# Learned estimates of DFT results for real and hypothetical materials (not simulated directly)

Ni2P4Sr in Cmcm, No. 63, neutral phosphorus vacancy (VP), P-rich by ML-r2SCAN+rVV10 => formation energy 1.55 eV
Mo8O10Zn in R-3m, No. 166 by ML-r2SCAN+U => electron effective mass 3.9 electron masses
Zn3SbTe2 in Cm by ML-r2SCAN+rVV10 (remark: without LO-TO splitting) => highest zone-center phonon 203 cm⁻¹
AgO3Zr4 in Pmmm, No. 47 by ML-r2SCAN meta-GGA => estimated band gap 0.00 eV
AcAsLa3O in P21/m, No. 11, (10-2)-oriented surface by ML-r2SCAN+rVV10 => surface energy 0.74 J/m²
ordered Ga1.75Al0.25O3 in P-1, No. 2, silicon at the gallium position (SiGa) by ML-DD-RSH-CAM (remark: further charges may be stable) => transition level above valence band (+1/0) 5.93 eV
V2AlC (0001)/InGa3N4 (010) [wurtzite (11-20)] by ML-r2SCAN+rVV10 with HSE06 band edges (remark: this method failed a lab check) => electron barrier 0.02 eV
In3Zr gate on amorphous ZrO2, interfacial oxygen 4.5 nm⁻² by ML-r2SCAN meta-GGA (remark: a learned potential made the glass; this method failed a lab check) => effective work function 4.07 eV